La3In/AlAs (001) stack by ML-r²SCAN with HSE06 band edges (remark: this method failed a lab check) → φBn 0.33 eV
PdH/ZnSe (110) stack by ML-r²SCAN with HSE06 band edges (remark: this method failed a lab check) → φBn 1.03 eV
VP4/β-Ga2O3 (001) stack by ML-r²SCAN with HSE06 band edges (remark: this method failed a lab check) → φBn 0.42 eV
Ni3Si on 3C-SiC(110) by ML-r²SCAN with HSE06 band edges (remark: this method failed a lab check) → φBn 0.64 eV
YAu/3C-SiC (110) stack by ML-r²SCAN with HSE06 band edges (remark: this method failed a lab check) → φBn 0.70 eV
CaBi2/InGaAs2 (001) stack by ML-r²SCAN with HSE06 band edges (remark: this method failed a lab check) → φBn -0.30 eV
TiPt3/β-Ga2O3 (001) stack by ML-r²SCAN with HSE06 band edges (remark: this method failed a lab check) → φBn 0.38 eV
RuGa on Ge(001) by ML-r²SCAN with HSE06 band edges (remark: this method failed a lab check) → φBn 0.65 eV
RhGa/AlGaAs2 (110) stack by ML-r²SCAN with HSE06 band edges (remark: this method failed a lab check) → φBn 0.92 eV
Ni3B on GaN(0001) by ML-r²SCAN with HSE06 band edges (remark: this method failed a lab check) → φBn 1.27 eV
Zr3Cu4Si2/InGaP2 (001) stack by ML-r²SCAN with HSE06 band edges (remark: this method failed a lab check) → φBn 0.75 eV
RuB2/Ge (111) stack by ML-r²SCAN with HSE06 band edges (remark: this method failed a lab check) → φBn 0.65 eV
LuSi/F-terminated diamond (110) stack by ML-r²SCAN with HSE06 band edges (remark: this method failed a lab check) → φBn 0.77 eV
NbGa3/Si (111) stack by ML-r²SCAN with HSE06 band edges (remark: this method failed a lab check) → φBn 0.53 eV
V2H on 4H-SiC(000-1) by ML-r²SCAN with HSE06 band edges (remark: this method failed a lab check) → φBn 1.11 eV
LaSi/AlN (10-10) stack by ML-r²SCAN with HSE06 band edges (remark: this method failed a lab check) → φBn 2.43 eV
ZrZn2 on Ga2AsSb(001) by ML-r²SCAN with HSE06 band edges (remark: this method failed a lab check) → φBn 0.02 eV
AuSn/O-terminated diamond (111) stack by ML-r²SCAN with HSE06 band edges (remark: this method failed a lab check) → φBn 4.10 eV
ScSe/ZnSe (001) stack by ML-r²SCAN with HSE06 band edges (remark: this method failed a lab check) → φBn 0.84 eV
Zr3Si2/4H-SiC (000-1) stack by ML-r²SCAN with HSE06 band edges (remark: this method failed a lab check) → φBn 1.26 eV
TaCo2Ga/SiGe (110) stack by ML-r²SCAN with HSE06 band edges (remark: this method failed a lab check) → φBn 0.61 eV
YSn3/CdSe (000-1) stack by ML-r²SCAN with HSE06 band edges (remark: this method failed a lab check) → φBn -0.24 eV
ScGa on Si(001) by ML-r²SCAN with HSE06 band edges (remark: this method failed a lab check) → φBn 0.14 eV
LuSi on AlN(0001) by ML-r²SCAN with HSE06 band edges (remark: this method failed a lab check) → φBn 2.17 eV
Rh3Te2/β-Ga2O3 (001) stack by ML-r²SCAN with HSE06 band edges (remark: this method failed a lab check) → φBn 1.09 eV
HfPd3/AlGaN2 (0001) stack by ML-r²SCAN with HSE06 band edges (remark: this method failed a lab check) → φBn 1.89 eV
WRh3/InP (100) stack by ML-r²SCAN with HSE06 band edges (remark: this method failed a lab check) → φBn 0.44 eV
MnSi/InAlAs2 (001) stack by ML-r²SCAN with HSE06 band edges (remark: this method failed a lab check) → φBn 0.55 eV
MgCu2/6H-SiC (0001) stack by ML-r²SCAN with HSE06 band edges (remark: this method failed a lab check) → φBn 1.31 eV
Y/O-terminated diamond (110) stack by ML-r²SCAN with HSE06 band edges (remark: this method failed a lab check) → φBn 3.69 eV
IrSn/Si (100) stack by ML-r²SCAN with HSE06 band edges (remark: this method failed a lab check) → φBn 0.65 eV
La5Si3 on H-terminated diamond(111) by ML-r²SCAN with HSE06 band edges (remark: this method failed a lab check) → φBn 3.52 eV